ML estimates for possibly hypothetical materials:

AlLu₃SrSiO₉ [P2₁/c]
functional: ML-HSE06 with spin-orbit coupling where it matters, over all directions
mean electron effective mass: 0.46 electron masses

ZnNb₂YF₁₂ [P6₃/mcm]
functional: ML-DFT (r2SCAN)
mean electron effective mass: 15.2 electron masses

BaPtTeO6 [P312]
functional: ML-r²SCAN+U
mean electron effective mass: 2.04 electron masses

UAgTlS₃ [Cmcm]
functional: ML-DFT (r2SCAN)
mean electron effective mass: 3.8 electron masses

NiTe₄O₁₂ [P4/n]
functional: ML-r²SCAN+U+rVV10
mean electron effective mass: 0.53 electron masses

C13H5Cl4As2S [P-1]
functional: ML-r²SCAN+rVV10
mean electron effective mass: 2.9 electron masses

Ag₃Y₅Ca₅Li₂Te₁₅ [C2]
functional: ML-r²SCAN+rVV10
mean electron effective mass: 0.52 electron masses

CdGeTe₂ [P3m1]
functional: ML-r²SCAN+rVV10
mean electron effective mass: 0.270 electron masses

C₈H₇N₃O [P2₁/c]
functional: ML-r²SCAN+rVV10
mean electron effective mass: 5.2 electron masses

BaSbO2At [Imm2]
functional: ML-r²SCAN+rVV10
mean electron effective mass: 0.60 electron masses

Nb₆RhRbBr₁₈ [P3̄1c]
functional: ML-r²SCAN+rVV10
mean electron effective mass: 11.0 electron masses

MoRe₂Rb₁₂As₁₆ [Cmce]
functional: ML-r²SCAN+rVV10
mean electron effective mass: 3.7 electron masses